Machine-learning estimates, not calculations

Formula, Space group, System, Method, Result
GaSb, F-43m, "mobile interstitial Be in charge state +2, zinc-blende", ML-r2SCAN, migration barrier 0.49 eV
SiC, F-43m, "W migration by the interstitial mechanism, 3C, charge 0", estimated HSE06, migration barrier 2.28 eV
GeO2, -, "Al interstitial in the +1 charge state, rutile", estimated r2SCAN, migration barrier 1.57 eV
zinc-blende CdTe, -, Si(i)(0), surrogate HSE06, rate-limiting migration barrier 0.6 eV
BN, -, "interstitial Pd [+1], hexagonal", surrogate HSE06, diffusion barrier 0.21 eV
TaN, P-6m2, "Si(N) diffusing via V(N), WC-type", ML-estimated r2SCAN, migration barrier 5.24 eV
tetragonal ZrO2, -, mobile interstitial Pd with charge 0, estimated HSE06, energy barrier for diffusion (excluding formation) 1.49 eV
BAs, F-43m, "0 state of interstitial Cu atoms, zinc-blende", estimated r2SCAN, hopping barrier for long-range diffusion 1.07 eV
Y2O3, Ia-3, "B on the Y site paired with a Y vacancy carrying total charge -3, bixbyite", ML-predicted HSE06, activation energy for migration 2.4 eV
Co, -, "F on the Co site paired with a Co vacancy, hcp", ML-estimated r2SCAN, rate-limiting migration barrier 0.77 eV
ZnSe, F-43m, "Ge migration by the interstitial mechanism, zinc-blende, charge +1", ML-r2SCAN, hopping barrier for long-range diffusion 0.61 eV
WS2, P63/mmc, "Si on interstitial sites in charge state 0, bulk 2H", ML-predicted r2SCAN, migration enthalpy 0.95 eV
Si, Fd-3m, "Lu migration by the vacancy mechanism, diamond-cubic, on Si's site, paired with a vacancy of Si, charge +3", ML-estimated HSE06, energy barrier for diffusion (excluding formation) 2.7 eV
NiSi2, -, "Sr on Si moving with a neighbouring V_Si, fluorite-type", ML-r2SCAN, migration barrier 2.1 eV
YF3, -, "Cu_i, q = 0, orthorhombic", estimated r2SCAN, activation energy for migration 0.56 eV
ZnO, -, "Ru_int [+2], wurtzite", ML-HSE06, rate-limiting migration barrier 1.42 eV